Machine-learning estimates, not calculations

Compound	Method	Remark	Result
Fe2P-type Pd2Si(0001) deposited on tetragonal Sn(101)	ML-r²SCAN+rVV10	-	ideal work of separation (W_sep) 2.17 J m⁻²
P41212 Ti5Si4(001) on Pmn21 Ag3PS4(100)	ML-r²SCAN+rVV10	this method failed a lab check: work of separation	ideal work of separation (W_sep) 2.64 J m⁻²
P63/mmc Ti3Al(0001) on P63mc MoN(11-20)	ML-r²SCAN+rVV10	-	ideal work of separation (W_sep) 5.44 J m⁻²
orthorhombic Ru5Si3(010) deposited on orthorhombic AlInN2(100) [wurtzite (11-20)]	ML-r²SCAN+rVV10	this method failed a lab check: work of separation	ideal work of separation (W_sep) 2.73 J m⁻²
orthorhombic Pd3Te2(010) deposited on monoclinic TaON(111)	ML-r²SCAN+rVV10	this method failed a lab check: work of separation	ideal work of separation (W_sep) 1.07 J m⁻²
monoclinic HfSe3(10-1) deposited on hexagonal BaAgSb(10-10)	ML-r²SCAN+rVV10	-	ideal work of separation (W_sep) 0.93 J m⁻²
P63/mmc Dy(0001) on R-3m RbHoSe2(10-14)	ML-r²SCAN+rVV10	this method failed a lab check: work of separation	ideal work of separation (W_sep) 1.18 J m⁻²
NiAl(110)/B-terminated ScB2(11−21) interface	ML-r²SCAN+rVV10	this method has passed no lab check, and failed one on pairs that react	separation work 3.52 J m⁻²